A fitted model's guesses:

With ML-r2SCAN, we obtain for Au1 Pt7 in Fm-3m an estimated Eg^SOC of 0.00 eV.
Calculations on Er1 Ge1 O3 in P63cm with ML-r2SCAN+U yield a hole DOS mass mdh of 3.44 mₑ.
With ML-r2SCAN+rVV10, we obtain for O2 P2 Sr5 in Fmmm a vibrational free energy F_vib at T = 100 K of 28.8 meV per atom.
With ML-r2SCAN, we obtain for Ag1 Co3 Sn4 Sr2 in P-4m2 a ratio of absorption cross-section to particle volume for a small sphere suspended in water at wavelengths of 700 to 1350 nm of 6.33 μm²/μm³.
Calculations on Bi2 Cu1 O11 Si1 Zn6 in C222 with ML-r2SCAN yield a d(log moment)/d(log volume) of 0.09.
With ML-r2SCAN, we obtain for Ga6 La1 Sc1 in P4/mmm a D_calc of 6.51 g/cm³.
With ML-r2SCAN, we obtain for Al2 Ni1 Pd1 in P4/mmm a density of states at the Fermi level with spin-orbit coupling of 0.351 per eV per atom.
Calculations on Si4 Y3 in Cmcm with ML-r2SCAN yield an interband ε2 at 0.5 eV of 43.1.
Calculations on Dy1 Se2 Tl1 in R-3m with ML-r2SCAN+rVV10 yield a vibrational free energy F_vib at T = 298 K of -65 meV per atom.
Calculations on Ta2N(10-10) [P-31m]/Fe3C(110) [Pnma] with ML-r2SCAN+rVV10 yield a contact potential difference (CPD) of -0.24 eV.
With ML-r2SCAN, we obtain for Cu3 Pd2 Pt3 in C2/m a Young's modulus of 170 GPa.
With ML-r2SCAN, we obtain for Ir6NbTe4 in P4/mmm a maximum magnetic moment on an individual atom of 0.264 μB.
With ML-r2SCAN, we obtain for Al1 Cr1 Fe1 Ta1 in F-43m a cohesive energy with SOC of 5.00 eV per atom.
Calculations on Bi4 Pt1 Rh2 in Fdd2 with ML-r2SCAN yield an average elastic wave velocity vm of 1.76 km s⁻¹.
Calculations on Mo2 N5 Nb3 Rh5 in C2/m with ML-r2SCAN yield a R(550 nm) of 58.2 %.
With ML-r2SCAN, we obtain for As2 Ti5 Zn1 in C2 a cohesive energy with SOC of 4.52 eV per atom.
With ML-r2SCAN, we obtain for KFeCr4Se8 in F-43m a vibrational free energy F_vib at T = 100 K of 26.7 meV per atom.
With ML-r2SCAN, we obtain for Ag3 Pt3 Sn2 in P63/mcm a bulk resistivity times mean free path along the axis where the product is largest of 20.2 ×10⁻¹⁶ Ω m².
With ML-r2SCAN, we obtain for Br6 Ge1 Hf1 in R3 a Young's modulus of 15.5 GPa.
With ML-r2SCAN+rVV10 and r2SCAN, we obtain for Br2 Cl1 Cu1 H4 Mn6 S1 in Ima2 an elastic constant C33 of 51 GPa.
With ML-r2SCAN+U, we obtain for Ba1 Ca1 In1 La1 O3 Se3 in P1 a T_Debye of 252 K.
Calculations on Mg1 Sr3 Zn2 in P-1 with ML-r2SCAN yield an elastic constant C12 of 17 GPa.
Calculations on Th3N4(0001) [R-3m] on a BeTe(110) [F-43m] substrate with ML-r2SCAN+rVV10 with HSE06 band edges yield a conduction-band offset (film minus the substrate) of -0.63 eV.
Calculations on Al7 Zr3 in C2/m with ML-r2SCAN yield an imaginary part of the dielectric function at 633 nm of 22.8.